Neural-network predictions (not calculations):

According to ML-r2SCAN meta-GGA, a neutral vacancy on the N sublattice (V$_\text{N}$) in La$_{21}$Nb$_{7}$S$_{21}$N$_{16}$ (I4) (N-rich growth conditions) has a formation energy of 2.78 eV. At the ML-r2SCAN meta-GGA level, Mg$_{2}$Pt$_{3}$O$_{8}$ (C2/m) shows a high-frequency relative permittivity of 5.54. According to ML-r2SCAN with HSE06 band edges, Ir on Te's site in Ba2NiTe3Ir3O18 (P-1) (remark: further charges may be stable) has an acceptor ionization energy (-/0) of 0.82 eV. According to ML-r2SCAN+rVV10, R-3m NaYS2(0001) on I4/mcm Mo5Si3(110) (remark: this method failed a lab check) has a work of separation of 0.92 J m-2. According to ML-r2SCAN meta-GGA, a-Ni$_{49}$W$_{43}$N$_{8}$ (remark: a learned potential made the glass; the modulus is about 15% above a fully relaxed glass's) has a Young's modulus E of 181 GPa. According to ML-HSEsol, Ga2SnS (I-42d) has a predicted bandgap energy of 0.88 eV. According to ML-r2SCAN+U, a (321) slab of Ba$_{5}$La$_{8}$Mn$_{4}$O$_{21}$ (I4/m) has a γ$_{surf}$ of 0.96 J m-2. At the ML-r2SCAN with HSE06's shift level, amorphous Ge21In16Te63 (remark: a learned potential made the glass; this method failed a lab check) shows a predicted E$_{g}$ (Tauc) of 0.59 eV. At the ML-r2SCAN meta-GGA level, the MoIr$_{3}$–AlGaSb$_{2}$ (001) interface shows an interfacial energy of 0.75 J m-2. At the ML-r2SCAN meta-GGA level, the (110) surface of Li3(SeO4)F (P-43m) shows an ionisation energy of 7.84 eV. At the ML-r2SCAN meta-GGA level, a neutral vacancy on the Si sublattice (v$_\text{Si}$) in Nb$_{2}$V$_{3}$Si (R$\bar{3}$m) (Si-rich growth conditions) shows a formation energy of 4.31 eV. According to ML-HSE06 + spin-orbit coupling, an In$_{x}$Ga$_{1-x}$As (x = 0.4375)/In$_{0.3125}$Ga$_{0.6875}$As$_{0.5}$P$_{0.5}$ heterostructure on a (001) GaSb substrate (remark: this method failed a lab check) has a valence band offset of In$_{0.4375}$Ga$_{0.5625}$As with respect to In$_{0.3125}$Ga$_{0.6875}$As$_{0.5}$P$_{0.5}$ of 0.03 eV.